compound, symmetry, method, static dielectric constant
La4Mg17Ti2Ru2O32, Cm, "ML-r2SCAN, with HSE06's ε∞", 20.6
TiTa2O7, C2, ML-r2SCAN+U, 49.4